To the reader: each result here is what a machine-learned model estimates the named functional would give, not a calculation or measurement. Some random noise has been added.

Estimated r2SCAN+rVV10 | the Al(001)/MgO(001) (rock salt structure) junction incorporating 6.3 atoms of F per square nanometre (remark: this method failed a lab check: a work of adhesion's change between two substrates) | relaxed work of adhesion | about 0.7 J/m²
The estimated r2SCAN+rVV10 interfacial work of separation for the Sn(100)-on-fluorite-type CeO2(111) interface carrying B impurities at 8.7e14 cm⁻² (remark: this method failed a lab check: a work of adhesion's change between two substrates) is 0.8 J/m2.
In the case of substitutional Mg on the Ga site next to Cl at a site normally held by Sb in zinc-blende GaSb (remark: all defects neutral), the binding energy from estimated HSE06 is about 1.6 eV.
Turning to Pd(001) on rutile-type RuO2(100) with 0.82 ML of F where the two meet (remark: not checked against measurements), the estimated r2SCAN relaxed work of separation (impurity left on the energetically preferred surface) amounts to about 1.5 J/m2.
Using estimated HSE06, we find that the pair binding energy for an empty In lattice site in the first coordination shell of the Cu interstitial in In0.5Ga0.5As, with In and Ga in alternate (001) planes (the real alloy is mostly random) (remark: all defects neutral) is 2.2 eV.
